Estimates for ideal, clean interfaces

TiRu(110)/AlF3(0001) by ML-predicted r2SCAN+rVV10 (remark: this method failed a lab check: work of separation) → ideal work of separation 1.5 J/m^2